Properties predicted by machine learning (not calculations).

When Mg2Ge2B4S9O3 [Cmc21] is calculated with ML-r2SCAN+rVV10, the predicted band-gap energy is 2.4 eV.